1. Ca6Hf6FeAg6P4 (Cmme, No. 67), (001) facet: ML-r²SCAN+rVV10 workfunction 2.76 eV
2. copper indium aluminum selenide CuInAl4Se8 (C2, No. 5): ML-r²SCAN+rVV10 (remark: without LO-TO splitting) maximum zone-center phonon frequency (no LO-TO splitting) 402 cm⁻¹
3. Zn0.5625Cd0.4375Se/Zn0.1875Mg0.8125Se0.75Te0.25 on Zn0.625Cd0.375Se(001): ML-HSE06 + SOC (remark: this method failed a lab check) conduction band discontinuity ΔEc (positive if higher in Zn0.1875Mg0.8125Se0.75Te0.25) 0.78 eV
4. InSiTe (R-3m, No. 166), I incorporated on the Te sublattice: ML-DD-RSH-CAM (remark: further charges may be stable) transition level ε(+1/0) measured from the VBM 0.96 eV